# Neural-network predictions for materials that may not exist

At the ML-r2SCAN+rVV10 level, Ama2 Sr2GeSe4(010) on P63/mmc WSe2(0001) (remark: this method failed a lab check) shows an ideal work of separation (W_sep) of 0.29 J m-2.
At the ML-r2SCAN+rVV10 level, P63/mmc MoSe2(0001) on Cmcm AgCuS(001) (remark: this method failed a lab check) shows an ideal work of separation (W_sep) of 0.45 J m-2.
According to ML-r2SCAN+rVV10, trigonal GeO2 (10-11)/NaCl-type HoS (100) (remark: this method failed a lab check) has an ideal work of separation (W_sep) of 2.79 J m-2.
At the ML-r2SCAN+rVV10 level, CrB-type TaB (010)/rutile-type CoF2 (110) (remark: this method failed a lab check) shows an ideal work of separation (W_sep) of 2.36 J m-2.
At the ML-r2SCAN+rVV10 level, I-4 BPO4(100) on P-6m2 WC(10-10) (remark: this method failed a lab check) shows an ideal work of separation (W_sep) of 0.45 J m-2.
According to ML-r2SCAN+rVV10, cubic ZnS (100)/monoclinic Pt3Si (11-1) (remark: this method failed a lab check) has an ideal work of separation (W_sep) of 1.84 J m-2.
According to ML-r2SCAN+rVV10, P63/mmc GaSe(0001) on Ibam SiS2(100) (remark: this method failed a lab check) has an ideal work of separation (W_sep) of 0.15 J m-2.
At the ML-r2SCAN+rVV10 level, orthorhombic Mg2SiO4 (100)/cubic MgAg (100) (remark: this method failed a lab check) shows an ideal work of separation (W_sep) of 1.36 J m-2.
At the ML-r2SCAN+rVV10 level, cubic AlSb (110)/hexagonal Pt2B (0001) (remark: this method failed a lab check) shows an ideal work of separation (W_sep) of 2.49 J m-2.
According to ML-r2SCAN+rVV10, Pm-3m FeRh(110) on P63/mmc InGaO3(0001) (remark: this method failed a lab check) has an ideal work of separation (W_sep) of 1.75 J m-2.
According to ML-r2SCAN+rVV10, scheelite-type CaZnF4 (112)/monoclinic Ba2TiO4 (001), fit 2 (remark: this method failed a lab check) has an ideal work of separation (W_sep) of 1.06 J m-2.
According to ML-r2SCAN+rVV10, cubic Ir (110)/orthorhombic LaGaO3 (001), fit 2 (remark: this method failed a lab check) has an ideal work of separation (W_sep) of 2.19 J m-2.